These calculated values have been blurred a little, so none is exact

approximate HSE06 run on HfO2 (Pca21), Al_Hf substitution paired with substitutional magnesium on the hafnium sublattice (remark: the host may rearrange around Al_Hf–Mg_Hf(0); the host may rearrange around Al_Hf–Mg_Hf(-1)) finished: position of the 0/-1 level above the VBM = 0.7 eV